Estimates from a network trained on simulations for known or invented materials (not simulated directly)

With ML-HSE, we obtain for Pm incorporated on the Cd sublattice in trigonal CdAl4Sb4S (space group P3) (remark: further charges may be stable; 4f levels left out) an ε(0/+) − E_v of 1.40 eV.